Values estimated by a neural network for possibly hypothetical materials (not calculations):

crystal, space group, case, theory, remark, result
film of NdCd(100) on ThP(100), -, -, ML-r2SCAN+rVV10, this method failed a lab check, ideal work of separation (W_sep) 1.67 J/m²
monoclinic FeAl3O6, "C2/m, No. 12", "(10-1)-oriented surface, from the bulk band edges", ML-DFT-r2SCAN, -, E_vac − E_VBM 6.77 eV
FrN4, P6/mmm, -, ML-r2SCAN+rVV10, -, formation energy from the elements -0.06 eV/atom
orthorhombic Sc2Au2Ge, "Immm, No. 71", -, ML-DFT-r2SCAN, -, bare plasma frequency ω_pl 4.04 eV
orthorhombic NiV2Se5, "Cmcm, No. 63", (011)-oriented surface, ML-RPBE, -, DFT (RPBE) adsorption energy for N* 1.26 eV
Rb2CdBr2Cl2, I4/mmm, -, ML-r2SCAN+rVV10, -, conduction-band effective mass 0.46 mₑ
cubic V3Fe3H, "Fd-3m, No. 227", -, ML-DFT-r2SCAN, -, B_0 150 GPa
cubic Ca2Si3S2O6, "Fd-3m, No. 227", (210)-oriented surface, ML-r2SCAN+U+rVV10, -, specific surface energy 1.21 J/m²
triclinic Ca2ZrTiRu2O10, "P-1, No. 2", "(110)-oriented surface, from the bulk band edges", ML-DFT-r2SCAN, -, E_vac − E_VBM 4.93 eV
Pd2P2TeO9, P-1, (001) surface, ML-DFT-r2SCAN, -, specific surface energy 0.45 J/m²
monoclinic Tl4Nb2Se11, "C2, No. 5", (101)-oriented surface, ML-DFT-r2SCAN, -, E_vac − E_VBM 5.06 eV
rhombohedral Ti3RuTe6, "R-3, No. 148", -, ML-DFT-r2SCAN, -, bare plasma frequency ω_pl 1.78 eV
monoclinic Ge(TeO3)2, "P2_1/c, No. 14", -, ML-DFT-r2SCAN, -, modulus of rigidity (G) 27.4 GPa
Ba3Nb5O14N, R3m, -, "ML-r2SCAN, without spin-orbit coupling, over all directions", -, conduction-band effective mass 1.25 mₑ
triclinic SrCa2ZnSe4, "P-1, No. 2", -, ML-DFT-HSE06, -, ε_∞ 5.19
rhombohedral Sr6BiGa(BO3)6, "R-3, No. 148", -, ML-DFT-r2SCAN, without LO-TO splitting, highest-frequency Γ mode without LO–TO splitting 1336 cm-1